Output of a DFT surrogate for materials that may not exist.

With ML-r2SCAN+rVV10, we obtain for K(110) bonded to LiNbO3(11−20) (lithium niobate structure) (remark: this method failed a lab check) a work of separation W_sep of 0.71 J/m².

Calculations on Br5 Rb2 Y1 in I4mm with ML-r2SCAN+rVV10 yield an electron effective mass m* of 1.54 mₑ.

Calculations on GeSbSe glass (atomic ratio Ge:Sb:Se = 57:10:33) with ML-r2SCAN with HSE06's shift (remark: a learned potential made the glass; this method failed a lab check) yield a predicted optical band gap (Tauc) of 0.48 eV.

With ML-HSE06, we obtain for Ag2 O5 Si1 Zn2 in Pc a predicted band-gap energy of 1.98 eV.

With ML-HSE06 + spin-orbit coupling, we obtain for GaAs1−xPx (x = 0.3125)/AlAs1−xPx (x = 0.25) on GaAs(001) (remark: this method failed a lab check) a valence band offset ΔEv (positive if lower in the second layer) of 0.59 eV.

With ML-r2SCAN+rVV10 with HSE06 band edges, we obtain for LiTl(100) [Pm-3m] on AgCuS(010) [Cmcm] (remark: this method failed a lab check) an n-type SBH of 0.39 eV.

With ML-HSE06, we obtain for Cs1 O8 P3 in C2/c (remark: without LO-TO splitting) a highest optical phonon frequency at Γ of 1375 1/cm.

Calculations on selenium trioxide in P6322 with ML-r2SCAN yield an electron effective mass m* of 0.34 mₑ.